Machine-learning estimates, not calculations

tetragonal CuGaS2(110) with a bcc Mo(111) overlayer by ML-estimated r2SCAN+rVV10 (remark: this method failed a lab check: work of separation) -> work of interfacial separation 2.57 J m-2
hexagonal BaAgP(0001) with a body-centered tetragonal In(101) overlayer by ML-estimated r2SCAN+rVV10 (remark: this method failed a lab check: work of separation) -> work of interfacial separation 0.63 J m-2
Pmmn Cu3Sn(100) on R-3m As(0001) by ML-estimated r2SCAN+rVV10 -> work of interfacial separation 0.86 J m-2
trigonal Co2AlSi2(0001) with a hexagonal Zr5Ge3(0001) overlayer by ML-estimated r2SCAN+rVV10 -> work of interfacial separation 3.55 J m-2
rhombohedral ZnPtF6(01-12) with a monoclinic InTaO4(110) overlayer by ML-estimated r2SCAN+rVV10 -> work of interfacial separation 0.64 J m-2
cubic La(111) with a cubic LaSn3(110) overlayer by ML-estimated r2SCAN+rVV10 -> work of interfacial separation 2.32 J m-2
hexagonal Dy(0001) with a cubic HoTl(111) overlayer by ML-estimated r2SCAN+rVV10 -> work of interfacial separation 2.13 J m-2
D022 NbGa3(112) with a D03 LaMg3(100) overlayer by ML-estimated r2SCAN+rVV10 -> work of interfacial separation 2.35 J m-2
L10 MnPt(001) with a cubic MgPd(100) overlayer by ML-estimated r2SCAN+rVV10 -> work of interfacial separation 3.29 J m-2
trigonal Rb2PtC2(10-10) with a cubic Nb3Pt(100) overlayer by ML-estimated r2SCAN+rVV10 (remark: this method failed a lab check: work of separation) -> work of interfacial separation 1.6 J m-2
monoclinic Sc2Si2O7(010) with an orthorhombic BaCl2(100) overlayer by ML-estimated r2SCAN+rVV10 -> work of interfacial separation 0.68 J m-2
cubic HfN(100) with a CsCl-type LiTl(110) overlayer by ML-estimated r2SCAN+rVV10 -> work of interfacial separation 1.33 J m-2
Fd-3m NdMg2(111) on P21/c Co2Al9(101) by ML-estimated r2SCAN+rVV10 -> work of interfacial separation 2.67 J m-2
hexagonal Zr(0001) with a rhombohedral PdCoO2(01-12) overlayer by ML-estimated r2SCAN+rVV10 -> work of interfacial separation 4.37 J m-2
orthorhombic FeB(210) with a fcc Al(100) overlayer by ML-estimated r2SCAN+rVV10 -> work of interfacial separation 2.99 J m-2
cubic CsPbCl3(100) with a tetragonal BaSrTi2O6(110) [perovskite (100)] overlayer by ML-estimated r2SCAN+rVV10 -> work of interfacial separation 1.17 J m-2
rhombohedral IrF3(10-14) with a cubic NbRuSb(110) overlayer by ML-estimated r2SCAN+rVV10 -> work of interfacial separation 3.19 J m-2
tetragonal W2B(101) with a tetragonal Ta2B(101) overlayer by ML-estimated r2SCAN+rVV10 -> work of interfacial separation 7.54 J m-2
trigonal SrMg2Bi2(10-11) with a hexagonal Sr(10-10) overlayer by ML-estimated r2SCAN+rVV10 (remark: this method failed a lab check: work of separation) -> work of interfacial separation 0.71 J m-2
Pb(111)–Ru-terminated RuSi(111) (caesium chloride type) interface by ML-estimated r2SCAN+rVV10 (remark: this method has passed no lab check, and failed one on pairs that react) -> work of separation (WoS) 2.02 J m-2
hexagonal WN(10-10) with a hexagonal Zr5Al3C(0001) overlayer by ML-estimated r2SCAN+rVV10 -> work of interfacial separation 2.78 J m-2
Pt(001) on B-ended HfB2(0001) (aluminium diboride structure) by ML-estimated r2SCAN+rVV10 (remark: this method has passed no lab check, and failed one on pairs that react) -> work of separation (WoS) 4.96 J m-2
Ni(001)–InTaO4(−111) (wolframite type) interface by ML-estimated r2SCAN+rVV10 (remark: this method failed a lab check: a work of adhesion's change between two substrates) -> work of separation (WoS) 1.82 J m-2
R-3m Bi4Se3(0001) on I4/mmm La2O2Te(102) by ML-estimated r2SCAN+rVV10 (remark: this method failed a lab check: work of separation) -> work of interfacial separation 0.48 J m-2